Estimated by a model fitted to DFT

[ML-estimated HSE06] 4H-SiC, V_C vacancy beside antimony at a carbon site: binding energy for Sb_C(+1) + v_C(0) → Sb_C–v_C(+1) = 1.88 eV
[surrogate HSE06] ferroelectric orthorhombic HfO2, S substituting for O paired with W in place of one Hf atom: binding energy (positive if they attract) (S_O(0) + W_Hf(-3) → S_O–W_Hf(-3)) = 1.28 eV
[surrogate HSE06] α-Al2O3, nearest-neighbor pair of a F interstitial and substitutional Fe on the Al sublattice: binding energy (positive if they attract) (Fe_Al(-2) + F_i(-1) → Fe_Al–F_i(-3)) = -0.39 eV
[estimated HSE06] α-GaN, Hf on Ga's site next to I on N's site: charge-neutral pair binding energy = 0.21 eV
[surrogate HSE06] α-quartz SiO2, single Y atom replacing Si in the first coordination shell of C on the Si sublattice: binding energy (positive if they attract) (C_Si(+1) + Y_Si(+1) → C_Si–Y_Si(+2)) = 0.99 eV